FePtAlNb2 in Amm2, No. 38; ML-r²SCAN; bulk modulus 187 GPa